Machine-learning estimates, not calculations

Q: What does surrogate r²SCAN+rVV10 give for SrCuAs(101̄0)/barium oxide (100)?
A: The interfacial work of separation is 0.68 J/m^2.

Task: estimate the surrogate r²SCAN+rVV10 result for nickel monosilicide (011)/molybdenum(110).
Answer: interfacial work of separation 3.98 J/m^2

Q: What does surrogate r²SCAN+rVV10 give for the TaN-terminated ditantalum nitride (112̄1)–lead(111) interface (remark: this method has passed no lab check, and failed one on pairs that react)?
A: The interfacial work of separation is 1.96 J/m^2.

Task: estimate the surrogate r²SCAN+rVV10 result for Pm-3m ScPt3(100) on Cmc21 Rb2Se3(110) (remark: this method failed a lab check: work of separation).
Answer: interfacial work of separation 1.31 J/m^2

Task: estimate the surrogate r²SCAN+rVV10 result for PrCd(100)/Ru₅Si₃(010).
Answer: interfacial work of separation 3.81 J/m^2

Task: estimate the surrogate r²SCAN+rVV10 result for TmIn₃(100)/YCuS₂(100) (remark: this method failed a lab check: work of separation).
Answer: interfacial work of separation 1.04 J/m^2

Task: estimate the surrogate r²SCAN+rVV10 result for thorium monophosphide (100)/manganese dioxide (100) (remark: this method failed a lab check: work of separation).
Answer: interfacial work of separation 2.73 J/m^2

Task: estimate the surrogate r²SCAN+rVV10 result for molybdenum phosphide (101̄1)/calcium magnesium nitride (0001) (remark: this method failed a lab check: work of separation).
Answer: interfacial work of separation 1.96 J/m^2

Q: What does surrogate r²SCAN+rVV10 give for Pnma NdRhO3(100) on F-43m ZnS(100)?
A: The interfacial work of separation is 1.62 J/m^2.

Q: What does surrogate r²SCAN+rVV10 give for tungsten diphosphide (010)/aluminum fluoride (011̄2) (remark: this method failed a lab check: work of separation)?
A: The interfacial work of separation is 0.72 J/m^2.

Q: What does surrogate r²SCAN+rVV10 give for Pd₄Se(100)/Hf₅Ge₃(101̄0)?
A: The interfacial work of separation is 4.79 J/m^2.

Q: What does surrogate r²SCAN+rVV10 give for P6/mmm ScB2(10-11) on Pm-3m MgPd(111)?
A: The interfacial work of separation is 2.71 J/m^2.

Task: estimate the surrogate r²SCAN+rVV10 result for niobium ditelluride (201̄)/molybdenum(100).
Answer: interfacial work of separation 2.35 J/m^2

Q: What does surrogate r²SCAN+rVV10 give for Cmcm SnSe(010) on P-3m1 CaMg2As2(10-11)?
A: The interfacial work of separation is 0.56 J/m^2.

Task: estimate the surrogate r²SCAN+rVV10 result for P4/mmm TiAl(001) on F-43m CdS(100) (remark: this method failed a lab check: work of separation).
Answer: interfacial work of separation 3.55 J/m^2

Q: What does surrogate r²SCAN+rVV10 give for lead sulfide (100)/silicon carbide (110) [F4̄3m]?
A: The interfacial work of separation is 1.11 J/m^2.